| Crystal | Method | Energy per unit area to separate the interface into unrelaxed slabs [J/m^2] |
|---|---|---|
| 1L-h-BN in contact with MoSi₂(110) | ML-r²SCAN+rVV10 | 0.36 |
| 1L-h-BN in contact with Mo(100) | ML-r²SCAN+rVV10 | 1.50 |
| monolayer GaSe on Bi(01-12) | ML-r²SCAN+rVV10 | 0.28 |
| 1L-SnSe₂ in contact with Ti(101̄1) | ML-r²SCAN+rVV10 | 7.44 |
| 1L-WSi₂N₄ in contact with graphite | ML-r²SCAN+rVV10 | 0.35 |
| 1L-GaTe in contact with Rh(100) | ML-r²SCAN+rVV10 | 1.64 |
| 1L-BiOI in contact with NbSe₂ | ML-r²SCAN+rVV10 | 0.24 |
| 1L-ZrS₃ in contact with Ga(010) | ML-r²SCAN+rVV10 | 0.88 |
| 1L-WSe₂ in contact with HfSiS | ML-r²SCAN+rVV10 | 0.30 |
| 1L-GaS in contact with NiTe₂ | ML-r²SCAN+rVV10 | 0.24 |
| 1L-PtTe₂ in contact with NbS₂ | ML-r²SCAN+rVV10 | 0.40 |
| 1L-SnO in contact with Ni(111) | ML-r²SCAN+rVV10 | 1.76 |